Estimated by a model fitted to DFT

Crystal; Space group; System; Method; Result
HfZrO4; Pc; complex of nitrogen in place of one oxygen atom and a hafnium vacancy, an ordered alloy; ML-HSE06; binding energy for E_F pinned at the host's own trapped hole's level 3.7 eV
rutile TiO2; -; Nb in place of one Ti atom paired with a P atom occupying a Ti site; estimated HSE06; energy gain upon Nb_Ti(+1) + P_Ti(-1) → Nb_Ti–P_Ti(0) 0.14 eV
2H-WSe2; -; defect pair of substitutional P on the W site and a vanadium interstitial defect; ML-estimated hybrid DFT (HSE06); complex binding energy (P_W^{-} + vanadium_i^{2+} → (P_W-vanadium_i)^{+}, isolated defects minus complex) 1.22 eV
hexagonal GaN; -; Ag_Ga-Fe_Ga complex; ML-HSE06; binding energy (positive if they attract) (between neutral defects) 0.32 eV
α-Al2O3; -; Be at a site normally held by Al as a nearest neighbour of one Be atom in place of a host Al atom; surrogate HSE06; stabilization energy of the pair in Be_Al(+1) + Be_Al(+1) → Be_Al–Be_Al(+2) 0.71 eV
molybdenite (molybdenum disulfide); P6_3/mmc, hexagonal; substitutional Br impurity at the S site complexed with vanadium at an interstitial site; ML-HSE; pair binding energy (Fermi level in the middle of the gap, > 0 is attractive) -0.53 eV
C; Fd-3m; B on C's site next to interstitial vanadium (V, which isn't a vacancy); estimated HSE06; binding energy for B(C)[-1] + vanadium(i)[0] -> (B(C)–vanadium(i))[-1] (positive if bound) 0.39 eV
zinc-blende ZnSe; -; complex of Y on the Zn sublattice and B occupying one Zn site at nearest-neighbour separation; surrogate HSE06; binding energy (positive if they attract) (B_Zn(-1) + Y_Zn(+1) → B_Zn–Y_Zn(0)) 0.67 eV